Within ML-r2SCAN+rVV10, the Cu3Au(111)/single-layer Bi2Se3 junction is found to have a unrelaxed work of separation of 0.93 J/m².
Within ML-r2SCAN+rVV10, the Ru(10-11)/single-layer InSe junction is found to have a unrelaxed work of separation of 3.56 J/m².
Within ML-r2SCAN+rVV10, monolayer SnO on Pt(111) is found to have a unrelaxed work of separation of 2.43 J/m².
the ZrC(100)/single-layer GeS junction was studied in ML-r2SCAN+rVV10, where its unrelaxed work of separation equals 1.03 J/m².
the Sb(01-12)/single-layer MoSSe (S side down) junction was studied in ML-r2SCAN+rVV10, where its unrelaxed work of separation equals 0.37 J/m².
Within ML-r2SCAN+rVV10, the Pt(111)/single-layer WSe2 junction is found to have a unrelaxed work of separation of 0.94 J/m².
Within ML-r2SCAN+rVV10, the Ag(111)/single-layer ZrS2 junction is found to have a unrelaxed work of separation of 0.85 J/m².
the NiAl(110)/single-layer WSi2N4 junction was studied in ML-r2SCAN+rVV10, where its unrelaxed work of separation equals 0.34 J/m².
Within ML-r2SCAN+rVV10, the NbS2/single-layer WSi2N4 junction is found to have a unrelaxed work of separation of 0.33 J/m².
the Re(0001)/single-layer phosphorene junction was studied in ML-r2SCAN+rVV10, where its unrelaxed work of separation equals 3.81 J/m².
the Ru(0001)/single-layer Sb2Te3 junction was studied in ML-r2SCAN+rVV10, where its unrelaxed work of separation equals 1.99 J/m².
monolayer PdS2 on Mg(0001) was studied in ML-r2SCAN+rVV10, where its unrelaxed work of separation equals 2.98 J/m².
Within ML-r2SCAN+rVV10, the PtTe/single-layer SnSe junction is found to have a unrelaxed work of separation of 0.42 J/m².
Within ML-r2SCAN+rVV10, monolayer PtSe2 on NiSi2(111) is found to have a unrelaxed work of separation of 0.72 J/m².
Within ML-r2SCAN+rVV10, the AuAl2(111)/single-layer SnO junction is found to have a unrelaxed work of separation of 0.81 J/m².
Within ML-r2SCAN+rVV10, the Pt3Sn(111)/single-layer MoSi2N4 junction is found to have a unrelaxed work of separation of 0.47 J/m².